InAs0.8125P0.1875/Al0.875Ga0.125Sb interface on a (110) GaSb substrate by ML-HSE06 + SOC (remark: this method failed a lab check) → valence band lineup (first layer measured from the second layer) -0.33 eV
Al0.625Ga0.375As0.9375P0.0625/AlAs0.625P0.375 interface on a (001) AlAs0.3125P0.6875 substrate by ML-HSE06 + SOC (remark: this method failed a lab check) → valence band lineup (first layer measured from the second layer) 0.43 eV
Si0.5625Ge0.4375/Si0.6875Ge0.21875Sn0.09375 interface on a (110) GaAs substrate by ML-HSE06 + SOC (remark: this method failed a lab check) → valence band lineup (first layer measured from the second layer) 0.02 eV
Al0.1875Ga0.8125N/ZnO interface on a (0001) GaN substrate by ML-HSE06 + SOC (remark: this method failed a lab check) → valence band lineup (first layer measured from the second layer) -0.23 eV
In0.25Ga0.75Sb/In0.0625Al0.9375As interface on a (110) InAs substrate by ML-HSE06 + SOC (remark: this method failed a lab check) → valence band lineup (first layer measured from the second layer) 1.00 eV
Al0.9375Ga0.0625As0.5P0.5/AlAs0.625P0.375 interface on a (001) InP substrate by ML-HSE06 + SOC (remark: this method failed a lab check) → valence band lineup (first layer measured from the second layer) 0.01 eV
In0.0625Al0.9375As0.25P0.75/InAs0.3125P0.6875 interface on a (001) InP substrate by ML-HSE06 + SOC (remark: this method failed a lab check) → valence band lineup (first layer measured from the second layer) -0.26 eV
Al0.125Ga0.875As0.5625Sb0.4375/In0.1875Ga0.8125As interface on a (001) GaAs substrate by ML-HSE06 + SOC (remark: this method failed a lab check) → valence band lineup (first layer measured from the second layer) 0.46 eV
In0.25Ga0.75As0.375P0.625/GaAs0.5625Sb0.4375 interface on a (001) GaSb substrate by ML-HSE06 + SOC (remark: this method failed a lab check) → valence band lineup (first layer measured from the second layer) -0.29 eV
In0.0625Al0.9375As0.875Sb0.125/Al0.625Ga0.375Sb interface on a (001) In0.8125Al0.1875As substrate by ML-HSE06 + SOC (remark: this method failed a lab check) → valence band lineup (first layer measured from the second layer) -0.64 eV
AlAs0.875Sb0.125/AlAs0.625Sb0.375 on In0.875Al0.125As(001) by ML-HSE06 + SOC (remark: this method failed a lab check) → valence band lineup (first layer measured from the second layer) -0.13 eV
In0.125Ga0.875As0.6875P0.3125/In0.0625Al0.375Ga0.5625As interface on a (001) GaAs substrate by ML-HSE06 + SOC (remark: this method failed a lab check) → valence band lineup (first layer measured from the second layer) 0.07 eV
Zn0.625Cd0.375S0.5Se0.5/AlAs0.5625P0.4375 on GaAs(110) by ML-HSE06 + SOC (remark: this method failed a lab check) → valence band lineup (first layer measured from the second layer) -0.58 eV
GaN/In0.125Al0.5625Ga0.3125N on Al0.375Ga0.625N(0001) by ML-HSE06 + SOC (remark: this method failed a lab check) → valence band lineup (first layer measured from the second layer) 0.24 eV
GaSb/Cd0.3125Mg0.6875S0.0625Se0.9375 interface on a (001) ZnTe substrate by ML-HSE06 + SOC (remark: this method failed a lab check) → valence band lineup (first layer measured from the second layer) 2.04 eV
In0.125Al0.875N/In0.3125Al0.25Ga0.4375P on Al0.1875Ga0.8125N(10−10) by ML-HSE06 + SOC (remark: this method failed a lab check) → valence band lineup (first layer measured from the second layer) -0.90 eV
AlAs0.8125Sb0.1875/Hg0.5625Zn0.4375S interface on a (110) GaAs substrate by ML-HSE06 + SOC (remark: this method failed a lab check) → valence band lineup (first layer measured from the second layer) 0.89 eV
In0.75Al0.25As0.5625P0.4375/Al0.4375Ga0.5625As0.5Sb0.5 on GaAs0.3125Sb0.6875(001) by ML-HSE06 + SOC (remark: this method failed a lab check) → valence band lineup (first layer measured from the second layer) -0.46 eV
InAs0.875Sb0.125/In0.125Al0.875Sb on GaSb(001) by ML-HSE06 + SOC (remark: this method failed a lab check) → valence band lineup (first layer measured from the second layer) -0.17 eV
Mg0.25Zn0.75O/Al0.9375Ga0.0625N interface on a (0001) AlN substrate by ML-HSE06 + SOC (remark: this method failed a lab check) → valence band lineup (first layer measured from the second layer) 0.68 eV
MgS0.3125Se0.6875/AlAs0.25Sb0.75 interface on a (110) InP substrate by ML-HSE06 + SOC (remark: this method failed a lab check) → valence band lineup (first layer measured from the second layer) -2.43 eV
ZnSe/Zn0.875Mg0.125S0.125Se0.875 interface on a (110) GaAs substrate by ML-HSE06 + SOC (remark: this method failed a lab check) → valence band lineup (first layer measured from the second layer) 0.15 eV
In0.625Al0.25Ga0.125As0.4375Sb0.5625/In0.25Al0.1875Ga0.5625As interface on a (001) GaSb substrate by ML-HSE06 + SOC (remark: this method failed a lab check) → valence band lineup (first layer measured from the second layer) 0.16 eV
In0.375Ga0.625As/In0.4375Al0.5625As0.25P0.75 on GaAs0.0625P0.9375(001) by ML-HSE06 + SOC (remark: this method failed a lab check) → valence band lineup (first layer measured from the second layer) 0.80 eV